Estimated by a model fitted to DFT

crystal & method & remark & work of separation [J/m²] \\
\hline
Cc Cu2SiSe3(010) on F-43m CdTe(110) & ML-r²SCAN+rVV10 & - & 0.3 \\
hexagonal niobium gallium carbide (0001)/rhombohedral indium monoselenide (0001) junction & ML-r²SCAN+rVV10 & this method failed a lab check: work of separation & 2.2 \\
cubic PrMg(110)/tetragonal cobalt distannide (100) junction & ML-r²SCAN+rVV10 & - & 2.1 \\
Pm-3m Ti3AlC(110) on I4/mmm TiAl3(001) & ML-r²SCAN+rVV10 & - & 3.6 \\